Surrogate-model predictions

ML-predicted HSE06 predicts that Se substituting for O in the first coordination shell of Nb occupying one Ge site in quartz-type GeO2 (remark: shallow levels aren't counted) has a depth of the +2/+1 level below the CBM of 4.54 eV.
surrogate HSE06 predicts that Zr on Al's site next to interstitial Mn in wurtzite AlN (remark: shallow levels aren't counted) has a depth of the +1/0 level below the CBM of 1.38 eV.
ML-HSE06 gives Sr on W's site next to Te on S's site in bulk 2H-WS2 (remark: shallow levels aren't counted) a -1/-2 level below the conduction band minimum of 0.62 eV.
estimated HSE06 gives Sn on the Zn sublattice in the first coordination shell of the Te_O substitutional defect in wurtzite ZnO (P63mc) (remark: shallow levels aren't counted) a transition level below conduction band (+1/0) of 0.08 eV.
ML-HSE06 predicts that Ba on Zr's site next to La on Zr's site in monoclinic ZrO2 (P21/c) (remark: shallow levels aren't counted) has a +1/0 thermodynamic level below the CBM of 4.71 eV.
ML-HSE06 gives Ga on C's site next to Ge on Si's site in 4H-SiC (remark: shallow levels aren't counted) a depth of the 0/-1 level below the CBM of 1.85 eV.
ML-estimated HSE06 gives Zn substituting for Ga as a nearest neighbour of the Zn-on-Ga substitution in zinc-blende GaP (remark: shallow levels aren't counted) a -1/-2 thermodynamic level below the CBM of 1.91 eV.
ML-HSE06 predicts that the Cr interstitial immediately neighbouring a single N atom replacing O in hexagonal La2O3 (remark: shallow levels aren't counted) has a ε(+8/+7) measured down from the conduction band edge of 4.64 eV.